Surrogate-model predictions

cubic YPt₂ (110) grown on cubic PdCu₃ (110)
functional: ML-predicted r²SCAN+rVV10
work of separation: 3.91 J/m²